Surrogate-model predictions

Within ML-predicted r2SCAN+rVV10, monoclinic Nb₆C₅(111̄)/hexagonal Y₅Si₃(101̄0) is found to have a work of separation of 3.5 J m-2.
Within ML-predicted r2SCAN+rVV10, tetragonal IrO₂(101)/hexagonal PtSb(101̄0) is found to have a work of separation of 1.2 J m-2.
tetragonal Pt₂Si(100)/cubic YRh₂(100) was studied in ML-predicted r2SCAN+rVV10, where its work of separation equals 3.4 J m-2.
Pm-3m Ti3AlC(100) on Ccce AuSn4(010) was studied in ML-predicted r2SCAN+rVV10, where its work of separation equals 2.3 J m-2.
cubic YPd₃(110)/cubic NbIr₃(100) was studied in ML-predicted r2SCAN+rVV10, where its work of separation equals 4.3 J m-2.
Within ML-predicted r2SCAN+rVV10, hexagonal HfB₂(101̄1)/orthorhombic Ag₃Sn(001) is found to have a work of separation of 2.1 J m-2.
cubic ScAs(100)/orthorhombic Ru₅Si₃(010) was studied in ML-predicted r2SCAN+rVV10, where its work of separation equals 2.5 J m-2.
tetragonal Pt₃Ge(112)/cubic YIr₂(110) was studied in ML-predicted r2SCAN+rVV10, where its work of separation equals 4.5 J m-2.
the MoO₂(100)–Ce(001) interface was studied in ML-predicted r2SCAN+rVV10 (remark: this method has passed no lab check, and failed one on pairs that react), where its work of separation equals 3 J m-2.
P4/mmm TiAlN2(001) [rock salt (100)] on F-43m DyNiSb(100) was studied in ML-predicted r2SCAN+rVV10 (remark: this method failed a lab check: work of separation), where its work of separation equals 2.2 J m-2.
trigonal Pr₂O₃(0001)/orthorhombic ScAlN₂(010) [wurtzite (10-10)] was studied in ML-predicted r2SCAN+rVV10, where its work of separation equals 1.8 J m-2.
rhombohedral Ge₄As₂Te₇(0001)/orthorhombic LaGaO₃(110) was studied in ML-predicted r2SCAN+rVV10, where its work of separation equals 0.3 J m-2.
Within ML-predicted r2SCAN+rVV10, cubic Pt(111)/tetragonal Ba₂OTe(001) (remark: this method failed a lab check: work of separation) is found to have a work of separation of 1.3 J m-2.
cubic Pd(110)/cubic VIr₃(111) was studied in ML-predicted r2SCAN+rVV10, where its work of separation equals 4 J m-2.
Within ML-predicted r2SCAN+rVV10, P3121 BaZnO2(01-12) on P4/nmm BaHCl(101) is found to have a work of separation of 0.9 J m-2.
Within ML-predicted r2SCAN+rVV10, tetragonal AgGaTe₂(110)/tetragonal BiOF(001) is found to have a work of separation of 0.3 J m-2.
Pnma CoB(001) on Pm-3m HfIr3(100) was studied in ML-predicted r2SCAN+rVV10, where its work of separation equals 4.9 J m-2.
Within ML-predicted r2SCAN+rVV10, hexagonal VP(101̄0)/hexagonal AlN(101̄0) (remark: this method failed a lab check: work of separation) is found to have a work of separation of 1.3 J m-2.
Within ML-predicted r2SCAN+rVV10, cubic LiGa(110)/hexagonal Tc(0001) is found to have a work of separation of 3.1 J m-2.
orthorhombic Si₂N₂O(010)/rhombohedral CaCO₃(0001) was studied in ML-predicted r2SCAN+rVV10, where its work of separation equals 1.7 J m-2.
hexagonal WC(101̄0)/monoclinic Nb₂Se₃(101̄) was studied in ML-predicted r2SCAN+rVV10, where its work of separation equals 0.9 J m-2.
Within ML-predicted r2SCAN+rVV10, cubic Nb₃Au(111)/cubic CaF₂(111) (remark: this method failed a lab check: work of separation) is found to have a work of separation of 1 J m-2.
P6/mmm MgB2(10-10) on Pbcn MgTe2O5(010) was studied in ML-predicted r2SCAN+rVV10 (remark: this method failed a lab check: work of separation), where its work of separation equals 1.6 J m-2.
Within ML-predicted r2SCAN+rVV10, Im-3m Cr(100) on F-43m NbRuSb(110) (remark: this method failed a lab check: work of separation) is found to have a work of separation of 2.7 J m-2.